Rough figures, taken from calculations and perturbed at random

crystal	space group	system	theory	remark	result
3C-SiC	-	nearest-neighbor pair of a H atom at an interstitial site and a vacancy on the Si site	approximate HSE06	v_Si–H_i(+1) can rearrange into a lower defect; v_Si–H_i can rearrange into a lower defect; v_Si can rearrange into a lower defect	charge-conserving binding energy for v_Si(0) + H_i(+1) → v_Si–H_i(+1) 2.38 eV
crystalline InGaZnO4, with Ga and Zn ordered in rows	-	H atom at an interstitial site beside a H atom at an interstitial site	approximate HSE06	-	fixed-charge binding energy for H_i(+1) + H_i(+1) → H_i–H_i(+2) -0.09 eV
o-HfO2	Pca21	C occupying one O site directly beside Y on the Hf sublattice	approximate HSE06	-	complex binding energy for total charge -3 -0.52 eV
β-Ga2O3	C2/m	Cl in place of one O atom beside Be on the Ga site	approximate HSE06	-	fixed-charge binding energy (q = 0) 1.28 eV
ZrSiO4	I41/amd	H_i interstitial	approximate HSE06	-	thermodynamic +1/-1 level above the valence band 4.6 eV
wurtzite GaN	P63mc	C on Ga's site next to interstitial N	approximate HSE06	-	transition level above valence band (+3/+2) 0.63 eV
silicon	-	extra, interstitial cobalt atom	approximate HSE06	-	+1/0 level relative to the VBM 1.37 eV
wurtzite AlN	-	Ga_Al-Y_Al pair	approximate HSE06	-	ε(+1/0) above the valence band maximum 0.32 eV
C	Fd-3m	first-neighbour pair formed by one Ge atom in place of a host C atom and one H atom in an interstitial position	approximate HSE06	-	binding energy (Fermi level at the valence band's top) 0.14 eV
2H-WS2	-	substitutional O on the S site next to a single H interstitial	approximate HSE06	-	defect-pair binding energy for O_S(0) + H_i(0) → O_S–H_i(0) 0.3 eV
rutile TiO2	-	Sn_Ti-V_Ti pair in charge state -4	approximate r2SCAN	-	activation energy for migration (along [0 0 1]) 2.31 eV
bixbyite In2O3	-	Al on In's site next to N on O's site	approximate HSE06	-	+1/0 ionization level above the VBM 1.89 eV
α-Al2O3	-	Ca_Al-Mg_Al complex	approximate HSE06	the host may rearrange around Ca_Al–Mg_Al(+2)	charge-conserving binding energy for Ca_Al(+1) + Mg_Al(+1) → Ca_Al–Mg_Al(+2) 1.04 eV
ZnSe	F-43m	B_int in the +3 charge state, zinc-blende	approximate HSE06	-	kinetic barrier to long-range diffusion (in all three dimensions) 1.63 eV
wurtzite ZnO	P63mc	first-neighbour pair formed by the Zn monovacancy and a vacant Zn site	approximate HSE06	the host may rearrange around v_Zn–v_Zn(-1)	binding energy for E_F pinned at mid-gap 1.06 eV
bixbyite Y2O3	-	nearest-neighbour configuration of O at an interstitial site and Si on the Y sublattice	approximate HSE06	-	association energy for Si_Y(-1) + O_i(-2) → Si_Y–O_i(-3) -0.26 eV
zinc-blende GaAs	-	interstitially diffusing Na in the +1 charge state	approximate HSE06	-	kinetic barrier to long-range diffusion (in all three dimensions) 0.91 eV
bulk 2H-MoS2	-	Re on the Mo sublattice immediately neighbouring one H atom in an interstitial position	approximate HSE06	the donor level of Re_Mo is probably too deep	binding energy of the 0 complex 1.09 eV
Hf0.5Zr0.5O2 in hafnia's polar orthorhombic form, with Hf and Zr in alternate (001) planes	-	N_O-Si_Hf complex	approximate HSE06	-	binding energy (positive if they attract) (between neutral defects) 0.44 eV
α-quartz SiO2	-	Mg occupying one Si site as a nearest neighbour of the V_O defect	approximate HSE06	the host may rearrange around Mg_Si–v_O(+2); a lower state of Mg_Si–v_O(+2) may be missing; Mg_Si–v_O(+2) may not be converged	+2/+1 thermodynamic level (from VBM) 1.47 eV
diamond-cubic Ge	-	F_i interstitial beside a vacancy on the Ge site	approximate HSE06	-	-2/-3 charge-state transition energy above the VBM 0.92 eV
cubic BN	-	C on B's site next to C on B's site	approximate HSE06	-	ε(+2/+1) − E_V 4.44 eV
sinoite (Si2N2O)	-	F on O's site next to O on N's site	approximate HSE06	-	energy of the +2/0 transition above the valence band top 2.13 eV
monoclinic ZrO2	P21/c	La_Zr-V_O complex	approximate HSE06	-	0/-1 charge-state transition energy above the VBM 4.59 eV
HfSiO4	I41/amd	interstitial W atom in the +2 charge state, zircon-type, unpaired electrons: 2	approximate HSE06	-	hopping barrier for long-range diffusion (along [0 0 1]) 1.04 eV
wurtzite BeO	P63mc	nearest-neighbor pair of interstitial hydrogen and fluorine replacing an oxygen atom	approximate HSE06	-	complex binding energy with E_F at mid-gap 0.43 eV
BAs	F-43m	Sb migration by the interstitial mechanism, zinc-blende, charge +1	approximate r2SCAN	-	migration barrier (in all three dimensions) 2.9 eV
SiGe	-	Ca atom at an interstitial site in the +2 charge state, ordered zinc-blende	approximate r2SCAN	-	migration enthalpy (in all three dimensions) 0.83 eV
rutile SnO2	P42/mnm	N-on-O substitution as a nearest neighbour of substitutional Zn on the Sn site	approximate HSE06	-	energy of the +3/+2 transition above the valence band top 1.55 eV